Estimates for ideal, clean interfaces

According to ML-predicted r2SCAN+rVV10, Pmmn Cu3Sn(100) deposited on Fm-3m lead sulfide (110) (remark: this method failed a lab check: work of separation) has a work per unit area to separate the interface into two free surfaces of 0.81 J m-2.